a (110)-oriented AlSb surface (from the bulk band edges) was studied in ML-HSE06, where its ionization potential equals 5.2 eV.
a (100)-oriented orthorhombic B₄GeO₇ surface in Pmn2₁, #31 (from the bulk band edges) was studied in ML-r2SCAN, where its ionization potential equals 6.3 eV.
Within ML-HSE06, the (110) surface of MgMnSiO4 in Cmcm (from the bulk band edges) is found to have an ionization potential of 5.1 eV.
a (101)-oriented orthorhombic VSm₃O₇ surface in Cmcm, #63 (from the bulk band edges) was studied in ML-r2SCAN (remark: 4f levels left out), where its ionization potential equals 6.2 eV.
Within ML-r2SCAN+U, a (111)-oriented monoclinic MnBa₂F₇ surface in Cc, #9 (from the bulk band edges) is found to have an ionization potential of 6.8 eV.
Within ML-r2SCAN, a (001)-oriented orthorhombic BeKFr₂Cl₄F surface in Pnma, #62 (from the bulk band edges) is found to have an ionization potential of 6.0 eV.
Within ML-HSE06, the (101) surface of AgCd2GaTe4 in I-42m (from the bulk band edges) is found to have an ionization potential of 5.6 eV.
a (112̄1)-oriented trigonal Cd₂GeCl₆ surface in P3̄1m, #162 (from the bulk band edges) was studied in ML-r2SCAN+rVV10, where its ionization potential equals 7.0 eV.
Within ML-HSE06, a (010)-oriented triclinic V₃CrO₈ surface in P1, #1 (from the bulk band edges) is found to have an ionization potential of 6.8 eV.
The (010) surface of La2P2S in C2/c (from the bulk band edges) was studied in ML-r2SCAN, where its ionization potential equals 3.4 eV.
The (001) surface of IrAs3O9 in P-1 (from the bulk band edges) was studied in ML-HSE06, where its ionization potential equals 7.2 eV.
Within ML-r2SCAN, a (1̄11)-oriented triclinic Zn₂BeP₂ surface in P1, #1 (from the bulk band edges) is found to have an ionization potential of 4.9 eV.
Within ML-r2SCAN, a (001)-oriented tetragonal Lu₂Sr₃O₆ surface in I4/mmm, #139 (from the bulk band edges) is found to have an ionization potential of 4.6 eV.
Within ML-r2SCAN, a (010)-oriented monoclinic C₄H₆O₆Zn surface in P2₁/c, #14 (from the bulk band edges) is found to have an ionization potential of 6.6 eV.
Within ML-HSE06, a (111)-oriented triclinic InZn₂MnY₃P₂S₈ surface in P1, #1 (from the bulk band edges) is found to have an ionization potential of 5.8 eV.
Within ML-HSE06, a (110)-oriented tetragonal NbInF₆ surface in I4/mmm, #139 (from the bulk band edges) is found to have an ionization potential of 7.8 eV.
Within ML-r2SCAN, a (001)-oriented orthorhombic TiAg₂O₃ surface in P2₁2₁2₁, #19 (from the bulk band edges) is found to have an ionization potential of 5.8 eV.
Within ML-r2SCAN+rVV10, a (112)-oriented monoclinic BiY₂K₃S₆ surface in C2/m, #12 (from the bulk band edges) is found to have an ionization potential of 5.1 eV.
Within ML-r2SCAN, a (0001)-oriented rhombohedral HoOCl surface in R3̄m, #166 (from the bulk band edges) (remark: 4f levels left out) is found to have an ionization potential of 7.8 eV.
a (021)-oriented monoclinic HoBaLi₃O₄ surface in P2₁/m, #11 (from the bulk band edges) was studied in ML-HSE06 (remark: 4f levels left out), where its ionization potential equals 4.6 eV.
Within ML-r2SCAN+rVV10, the (021) surface of Li4HgCdSn2S8 in Pm (from the bulk band edges) is found to have an ionization potential of 6.4 eV.
The (0001) surface of Dy2O3 in P-3m1 (from the bulk band edges) was studied in ML-HSE06 (remark: 4f levels left out), where its ionization potential equals 7.1 eV.
Within ML-r2SCAN, the (10-1) surface of SrSeO3 in P21/c (from the bulk band edges) is found to have an ionization potential of 6.4 eV.
Within ML-HSE06, a (100)-oriented tetragonal ordered ZnTe₀.₁₂₅Se₀.₂₅S₀.₆₂₅ surface in I4̄, #82 (from the bulk band edges) is found to have an ionization potential of 6.4 eV.
The (010) surface of Tb3CrTe2Se4 in Pmmm (from the bulk band edges) was studied in ML-HSE06 (remark: 4f levels left out), where its ionization potential equals 5.2 eV.
a (101̄1)-oriented trigonal Ta₂ZnSr₃O₉ surface in P3̄m1, #164 (from the bulk band edges) was studied in ML-HSE06, where its ionization potential equals 6.5 eV.
Within ML-r2SCAN+rVV10, a (101̄1)-oriented trigonal HfMgSe₃ surface in P3̄1m, #162 (from the bulk band edges) is found to have an ionization potential of 5.9 eV.
a (112)-oriented triclinic Ag₄GdCs₂I₉ surface in P1, #1 (from the bulk band edges) was studied in ML-HSE06, where its ionization potential equals 6.3 eV.
Within ML-HSE06, a (100)-oriented monoclinic FeMg₃Si₂O₈ surface in P2₁/c, #14 (from the bulk band edges) is found to have an ionization potential of 5.0 eV.
Within ML-HSE06, a (201̄)-oriented monoclinic BeBi₂O₄ surface in C2/m, #12 (from the bulk band edges) is found to have an ionization potential of 5.9 eV.
Within ML-HSE06, a (0001)-oriented trigonal Ca₁₀P₆O₂₄W surface in P3̄, #147 (from the bulk band edges) is found to have an ionization potential of 3.7 eV.
The (100) surface of Sr2InGaS5 in Cmc21 (from the bulk band edges) was studied in ML-r2SCAN, where its ionization potential equals 5.6 eV.